# Properties predicted by machine learning for known or invented materials

Q: What does ML-r2SCAN+rVV10 give for Tl (0001)/Sr-terminated SrVO₃ (001) (cubic perovskite structure) (remark: this method failed a lab check)?
A: The ideal work of separation is 0.6 J m⁻².